Compound; Space group; Theory; Reflectivity at 650 nm [%]
tetragonal Mg3TiIr4; P4/mmm; ML-DFT-r2SCAN; 51.0